Surrogate-model predictions

{"compound": "InP", "space_group": "F-43m", "system": "S_P-V_P pair in charge state -2, zinc-blende", "method": "estimated HSE06", "migration enthalpy [eV]": 2.3}
{"compound": "anatase TiO2", "system": "F on O's site next to Se on O's site", "method": "ML-predicted HSE06", "binding energy (positive if they attract) (F_O(+1) + Se_O(+6) → F_O–Se_O(+7)) [eV]": -0.38}
{"compound": "Ge-I", "system": "P replacing a Ge atom next to S in place of one Ge atom", "method": "ML-HSE06", "binding energy (positive if they attract) (between neutral defects) [eV]": 0.92}
{"compound": "monoclinic ZrO2", "system": "1NN complex of a vacancy on the O sublattice with Mn at an interstitial site", "method": "estimated HSE06", "association energy for v_O(-1) + Mn_i(-1) → v_O–Mn_i(-2) [eV]": 0.96}
{"compound": "GeO2", "space_group": "P3121", "system": "migration of interstitial tungsten, α-quartz, charge 0", "method": "surrogate r2SCAN", "diffusion barrier [eV]": 1.74}
{"compound": "4H-SiC", "system": "As on the C sublattice as a nearest neighbour of Cl substituting for C", "method": "estimated HSE06", "remark": "shallow levels aren't counted", "thermodynamic +3/+2 level above the valence band [eV]": 1.71}
{"compound": "fluorite CaF2", "system": "Hf_i, q = 0", "method": "ML-r2SCAN", "energy barrier for diffusion (excluding formation) [eV]": 1.21}
{"compound": "zinc-blende GaAs", "system": "complex of Ag in place of one Ga atom and interstitial K", "method": "surrogate HSE06", "binding energy (positive if they attract) (Ag_Ga(-1) + K_i(+1) → Ag_Ga–K_i(0)) [eV]": 0.53}
{"compound": "SiGe, ordered as zinc blende (the real alloy is random)", "system": "Be-on-Ge substitution and Sb substituting for Si on neighbouring sites", "method": "ML-HSE06", "binding energy, neutral complex from neutral partners [eV]": 2.11}
{"compound": "α-quartz SiO2", "system": "nearest-neighbor pair of a C atom occupying an O site and an As atom occupying an O site", "method": "ML-predicted HSE06", "remark": "shallow levels aren't counted", "transition level above valence band (-1/-3) [eV]": 6.74}
{"compound": "wurtzite GaN", "space_group": "P63mc", "system": "In on Ga's site next to Zr on Ga's site", "method": "ML-estimated HSE06", "pair binding energy for a Fermi level at the valence band's top [eV]": 0.02}
{"compound": "bulk 2H-WS2", "system": "sodium atom at an interstitial site beside a niobium atom occupying a tungsten site", "method": "surrogate HSE06", "binding energy (positive if they attract) (between neutral defects) [eV]": 1.97}
{"compound": "o-HfO2", "space_group": "Pca21", "system": "Ag on the Hf sublattice paired with O at an interstitial site at nearest-neighbour distance", "method": "ML-predicted HSE06", "remark": "shallow levels aren't counted", "+2/+1 level, VBM-referenced [eV]": 0.53}
{"compound": "zinc-blende GaSb", "space_group": "F-43m", "system": "Y at a site normally held by Ga and one F atom in place of a host Sb atom side by side", "method": "ML-estimated HSE06", "remark": "shallow levels aren't counted", "ε(0/-2) above the valence band maximum [eV]": 0.63}
{"compound": "rhombohedral perovskite LaAlO3", "system": "scandium replacing a lanthanum atom beside boron in place of one aluminum atom", "method": "estimated HSE06", "binding energy in the neutral charge state [eV]": 0.1}
{"compound": "zircon, ZrSiO4", "system": "Sn(i)^0", "method": "ML-r2SCAN", "migration enthalpy [eV]": 0.36}
{"compound": "β-Si3N4", "system": "complex of an empty Si lattice site and Fe at a site normally held by Si at nearest-neighbour separation", "method": "ML-predicted HSE06", "pair binding energy (Fe_Si(-2) + v_Si(-4) → Fe_Si–v_Si(-6)) [eV]": -2.47}
{"compound": "cubic diamond (C)", "system": "Pt_C-Cl_i pair", "method": "estimated HSE06", "complex binding energy for total charge -1 [eV]": 3.29}
{"compound": "Sc2O3", "space_group": "Ia-3", "system": "F on O moving with a neighbouring V_O [+3], bixbyite", "method": "ML-predicted r2SCAN", "diffusion barrier [eV]": 1.1}
{"compound": "BeO", "system": "Ta_Be bound to a nearest-neighbour Be vacancy in charge state -1, wurtzite", "method": "ML-HSE06", "migration enthalpy [eV]": 2.55}
{"compound": "hexagonal BN", "system": "interstitial F as a nearest neighbour of Si at a site normally held by N", "method": "surrogate HSE06", "stabilization energy of the pair in Si_N(+1) + F_i(-1) → Si_N–F_i(0) [eV]": 2.95}
{"compound": "ceria (CeO2)", "space_group": "Fm-3m", "system": "interstitial Mn next to interstitial Na", "method": "ML-HSE06", "energy released by the reaction Mn_i(+5) + Na_i(+1) → Mn_i–Na_i(+6) [eV]": -0.3}
{"compound": "zinc-blende AlAs", "system": "complex of substitutional In on the Al sublattice and a N interstitial", "method": "estimated HSE06", "remark": "shallow levels aren't counted", "energy of the +1/0 transition above the valence band top [eV]": 0.43}
{"compound": "hexagonal La2O3", "space_group": "P-3m1", "system": "C on the O site paired with a Cu_i interstitial", "method": "ML-estimated HSE06", "remark": "shallow levels aren't counted", "thermodynamic charge transition level (-1/-3) from the valence band [eV]": 4.93}